O2ThPuS4 in P2/m, No. 10 was studied in ML-r2SCAN+rVV10, where its formation energy with spin-orbit coupling equals -2.45 eV/atom.